Predictions of a model fitted to DFT for known or invented materials (not calculations)

When RbTlIn2Br4 in P2/m, monoclinic is calculated with ML-HSE06, the estimated band gap is 2.36 eV.
We ran ML-HSEsol on Ag2HgPbSeS3 in Cm, monoclinic and found that its estimated band gap is 0.26 eV.
When Ba2LaAlO5 in Ima2 is calculated with ML-HSE06, the estimated band gap is 4.72 eV.
We ran ML-HSE06 on Gd3AmCCl3 in P21/m, monoclinic and found that its estimated band gap is 0.00 eV.
We ran ML-HSE06 on CaZnSi2Ge in P3 and found that its estimated band gap is 0.00 eV.
We ran ML-HSE06 on LiTi2N in P63/mmc, hexagonal and found that its estimated band gap is 0.00 eV.
When Y2MgO4 in P21/c, monoclinic is calculated with ML-HSE06, the estimated band gap is 5.68 eV.
We ran ML-DD-RSH-CAM with spin-orbit coupling on LuY3Ti4O14 in C2/c, monoclinic and found that its estimated band gap is 5.45 eV.
When AgNiLiO4 in Pnma, orthorhombic is calculated with ML-HSE06, the estimated band gap is 1.15 eV.
We ran ML-HSE06 on RbAm2Sn8 in C2/m and found that its estimated band gap is 0.00 eV.
We ran ML-HSE06 on CaLaMg in P4/nmm, tetragonal and found that its estimated band gap is 0.00 eV.
We ran ML-HSE06 on Si26H20N2S6 in P-1, triclinic and found that its estimated band gap is 2.26 eV.
We ran ML-HSE06 on Sr2ZnSi3B3P5 in Ibam and found that its estimated band gap is 0.76 eV.
When CsBrCl2 in R-3m, rhombohedral is calculated with ML-HSE06, the estimated band gap is 3.77 eV.
When Rb3SrMg2F9 in P-3m1, trigonal is calculated with ML-HSE06, the estimated band gap is 9.06 eV.
When Bi2WO6 in Pca21 is calculated with ML-HSE06, the estimated band gap is 3.43 eV.